## Nb$_6$RhTi [Pm-3, #200], (221) facet
ML-DFT (r2SCAN) results
work function: 3.76 eV

## PtAl$_2$/Si(001), with interfacial Be
ML-r2SCAN with HSE06 band edges results
remark: this method failed a lab check
electron barrier: 0.66 eV

## CuFeS2 [P31m], (10-10) surface, from the bulk band edges
ML-hybrid DFT (HSE06) results
ionization energy: 6.36 eV

## RbW$_4$O$_{12}$ [Im-3m, #229]
ML-DFT (r2SCAN) results
bulk modulus: 247 GPa

## interface between Co(0001) and Al-terminated LiAlO$_2$(101)
ML-r2SCAN+rVV10 with HSE06 band edges results
electron barrier: 3.22 eV

## Mo$_5$Be$_2$B$_4$ [Cmmm, #65], (010) facet
ML-DFT (r2SCAN) results
adsorption energy of H by r2SCAN: -0.79 eV

## Ba$_6$OsCo$_2$O$_{12}$Cl$_2$ [P-3m1, #164], (10-10) facet, from the bulk band edges
ML-hybrid DFT (HSE06) results
ionization energy: 4.58 eV

## Hg$_3$VO$_4$ [P-3, #147]
ML-r2SCAN+U results
hole mass: 0.85 m_e

## KAu$_{11}$Ga$_{20}$ [P4/mmm, #123]
ML-r2SCAN+rVV10 results
predicted band gap: 0.00 eV

## monolayer MoSSe (Se side down) on In(101)
ML-r2SCAN+rVV10 results
unrelaxed work of separation: 0.44 J/m²

## Zr$_5$Ge$_3$/β-Ga$_2$O$_3$(001)
ML-r2SCAN with HSE06 band edges results
remark: this method failed a lab check
electron barrier: -0.03 eV

## BaGa$_2$SiAs$_4$ [P222$_1$, #17], (120) facet
ML-r2SCAN+rVV10 results
ionization energy: 4.41 eV